Machine-learning estimates, not calculations

compound & theory & remark & work of separation [J/m²] \\
\hline
Pt(110)/SnF₄(001) & ML-r2SCAN+rVV10 & this method failed a lab check: work of separation & 0.48 \\
ZrS(001)/Ge₄As₂Te₇(0001) & ML-r2SCAN+rVV10 & this method failed a lab check: work of separation & 0.52 \\
Cd(101̄0)/TlI(111) & ML-r2SCAN+rVV10 & this method failed a lab check: work of separation & 0.39 \\
W-terminated WC(0001) covered by Cu(001) & ML-r2SCAN+rVV10 & this method has passed no lab check, and failed one on pairs that react & 4.48 \\